Output of a DFT surrogate for materials that may not exist (not calculations):

Calculations on the (110) surface of V3Fe (Pm-3n) with ML-r2SCAN yield a workfunction of 3.99 eV.